Neural-network predictions for known or invented materials.

compound, space group, case, method, remark, result
Ba5W2O10, Cc, "neutral Ba vacancy, Ba-rich", ML-r2SCAN+U, -, formation enthalpy 2.45 eV
fcc Ga, -, dilute solid solution of copper, ML-r2SCAN meta-GGA, -, ΔH_sol (elemental solute reference) 0.13 eV
amorphous Si₀.₇₂Ca₀.₁₇Y₀.₁₁O₀.₂₄N₁.₀₂₃, -, -, ML-r2SCAN with HSE06's shift, a learned potential made the glass; this method failed a lab check, predicted Tauc optical gap 4.33 eV
GeSi₈As₇, P2/m, -, ML-r2SCAN meta-GGA, -, "isotopically pure average lattice thermal conductivity at room temperature (r2SCAN, BTE) 26.4 W/(m·K)"
PdSi₃, Cmme, -, ML-r2SCAN meta-GGA, -, plasma frequency 3.47 eV
Pt₅Ba₂P, P3̄m1, -, ML-r2SCAN meta-GGA, -, electrical resistivity at 300 K 52 μΩ-cm
Ag2SnTe2Se, Cmc21, "N on Se's site, in the growth that favours it most", ML-r2SCAN+rVV10 with HSE06 band edges, further charges may be stable, formation energy with the Fermi level at midgap 3.01 eV
solid solution of silicon in cobalt at a temperature of 450 K, -, -, ML-r2SCAN meta-GGA, -, grain boundary segregation free energy -0.30 eV
amorphous 71.9SiO₂–24MgO–4.2Al₂O₃ (mol%), -, -, ML-r2SCAN meta-GGA, a learned potential made the glass, predicted band gap (tail states included) 4.46 eV
ZnGa₂Se₄(100) covered by NaCl(100), -, -, ML-r2SCAN+rVV10, this method failed a lab check, work of separation per unit area 0.14 J m-2
amorphous 60.8SiO₂–26.6La₂O₃–12.7TiO₂ (mol%), -, -, ML-r2SCAN meta-GGA, a learned potential made the glass, predicted band gap (tail states included) 3.66 eV
C9H7N3, P-1, "neutral N vacancy, N-rich", ML-r2SCAN meta-GGA, -, formation enthalpy 1.10 eV
interface between Zr₃Cu₄Si₂ and AlGaN₂(0001), -, -, ML-r2SCAN meta-GGA, -, specific interfacial energy -0.43 J m-2
CaSnO₃/LaScO₃ heterostructure grown on SrZr₀.₅Ti₀.₅O₃(001), -, -, an ML model of a dielectric-dependent hybrid with spin–orbit coupling, this method failed a lab check, valence band offset ΔE_v (positive if lower in LaScO₃) -0.82 eV
Bi2TiWO8, P2221, -, ML-r2SCAN meta-GGA, -, ΔE_f -2.20 eV/atom
PtZr₂Si, Amm2, (111) face, ML-r2SCAN meta-GGA, -, work function 4.11 eV